Estimated by a model fitted to DFT

P21/c MoO2(10-1) on Pm-3m FeNi3(111) by ML-predicted r2SCAN+rVV10 => work of separation 2.04 J/m²
NdSe(100) [Fm$\bar{3}$m]/HfH$_2$(101) [I4/mmm] by ML-predicted r2SCAN+rVV10 => work of separation 1.2 J/m²
Co(0001) [P6$_3$/mmc]/LiOH(001) [P4/nmm] by ML-predicted r2SCAN+rVV10 (remark: this method failed a lab check: work of separation) => work of separation 0.28 J/m²
NiAl(110) [Pm$\bar{3}$m]/NiS(11$\bar{2}$0) [R3m] by ML-predicted r2SCAN+rVV10 => work of separation 1.91 J/m²